Calculated results with some random noise added

NiSi [Pnma], Ge migration by the vacancy mechanism, orthorhombic, on Ni's site, paired with a vacancy of Ni; approximate r2SCAN meta-GGA; migration barrier along [0 1 0] 2.62 eV